| Crystal | Space group | Method | Result |
|---|---|---|---|
| Ir4Cu3Si (114) surface | I4/mmm | ML-RPBE | RPBE ΔE_ads(*H) -0.5 eV |
| Mg2Mo3O8 | P6_3mc | ML-HSE06 hybrid DFT | predicted electronic band gap 2.6 eV |